Estimated by a model fitted to DFT

{"formula": "CuZn(110) on ZrSiO4(101) (zircon structure)", "xc": "surrogate r2SCAN+rVV10", "remark": "this method failed a lab check: a work of adhesion's change between two substrates", "work of separation (WoS) [J m-2]": 1.19}
{"formula": "Ru(0001) on Pd2Si(10−11) (Fe2P structure)", "xc": "surrogate r2SCAN+rVV10", "remark": "this method has passed no lab check, and failed one on pairs that react", "work of separation (WoS) [J m-2]": 3.61}
{"formula": "hexagonal ZrB2(0001)/tetragonal Sr2ZnN2(110) junction", "xc": "surrogate r2SCAN+rVV10", "remark": "this method failed a lab check: work of separation", "work of interfacial separation [J m-2]": 3.31}
{"formula": "tetragonal TiAl(101)/CaF2-type NiSi2(111) junction", "xc": "surrogate r2SCAN+rVV10", "work of interfacial separation [J m-2]": 2.88}
{"formula": "cubic HfB12(110)/hexagonal BaAgSb(10-10) junction", "xc": "surrogate r2SCAN+rVV10", "remark": "this method failed a lab check: work of separation", "work of interfacial separation [J m-2]": 1.36}
{"formula": "cubic FeNi3(110)/rhombohedral RbNdSe2(10-11) junction", "xc": "surrogate r2SCAN+rVV10", "remark": "this method failed a lab check: work of separation", "work of interfacial separation [J m-2]": 1.29}
{"formula": "TaN(11-20) (P-6m2)/cubic InAs(111)A junction", "xc": "surrogate r2SCAN+rVV10", "remark": "this method failed a lab check: work of separation", "work of interfacial separation [J m-2]": 1.74}
{"formula": "hexagonal Ru(0001)/cubic PbSe(100) junction", "xc": "surrogate r2SCAN+rVV10", "remark": "this method failed a lab check: work of separation", "work of interfacial separation [J m-2]": 1.96}
{"formula": "cubic CoSi2(111)/orthorhombic GeSe(100) junction", "xc": "surrogate r2SCAN+rVV10", "remark": "this method failed a lab check: work of separation", "work of interfacial separation [J m-2]": 0.7}
{"formula": "tetragonal Pr2O2Te(101)/SnSe(100) (Pnma) junction", "xc": "surrogate r2SCAN+rVV10", "work of interfacial separation [J m-2]": 0.57}
{"formula": "body-centered cubic Nb(100)/orthorhombic Ca3SiO(100) junction", "xc": "surrogate r2SCAN+rVV10", "remark": "this method failed a lab check: work of separation", "work of interfacial separation [J m-2]": 1.38}
{"formula": "interface between Ba(110) and V2C(111) (ζ-Fe2N structure)", "xc": "surrogate r2SCAN+rVV10", "remark": "this method has passed no lab check, and failed one on pairs that react", "work of separation (WoS) [J m-2]": 1.85}
{"formula": "I4/mmm Tb2O2Te(103) on Immm Li2PdO2(011)", "xc": "surrogate r2SCAN+rVV10", "work of interfacial separation [J m-2]": 0.97}
{"formula": "cubic TmMg(100)/hexagonal WC(10-10) junction", "xc": "surrogate r2SCAN+rVV10", "work of interfacial separation [J m-2]": 4.09}
{"formula": "monoclinic Te2O5(001)/cubic GaP(110) junction", "xc": "surrogate r2SCAN+rVV10", "work of interfacial separation [J m-2]": 1.09}
{"formula": "bct In(001)/orthorhombic ZnAs(100) junction", "xc": "surrogate r2SCAN+rVV10", "remark": "this method failed a lab check: work of separation", "work of interfacial separation [J m-2]": 0.83}
{"formula": "tetragonal FePt(001)/orthorhombic CuSe2(010) junction", "xc": "surrogate r2SCAN+rVV10", "work of interfacial separation [J m-2]": 2.91}
{"formula": "β-BiF3(101)/α-SrBr2(110) junction", "xc": "surrogate r2SCAN+rVV10", "work of interfacial separation [J m-2]": 0.64}
{"formula": "tetragonal Ir3Si(110)/cubic Ir(111) junction", "xc": "surrogate r2SCAN+rVV10", "work of interfacial separation [J m-2]": 5.15}
{"formula": "Pm-3m YZn(110) on F-43m BN(100)", "xc": "surrogate r2SCAN+rVV10", "remark": "this method failed a lab check: work of separation", "work of interfacial separation [J m-2]": 2.97}
{"formula": "orthorhombic Nb2C(100)/tetragonal NiF2(110) junction", "xc": "surrogate r2SCAN+rVV10", "remark": "this method failed a lab check: work of separation", "work of interfacial separation [J m-2]": 1.59}
{"formula": "fcc Cu(110)/stannite-type Cu2CdSnTe4(103) junction", "xc": "surrogate r2SCAN+rVV10", "remark": "this method failed a lab check: work of separation", "work of interfacial separation [J m-2]": 1.72}
{"formula": "cubic Ca3SnO(100)/rhombohedral KPrTe2(10-14) junction", "xc": "surrogate r2SCAN+rVV10", "work of interfacial separation [J m-2]": 0.9}
{"formula": "body-centered cubic W(111)/corundum-type Cr2O3(0001) junction", "xc": "surrogate r2SCAN+rVV10", "remark": "this method failed a lab check: work of separation", "work of interfacial separation [J m-2]": 3.26}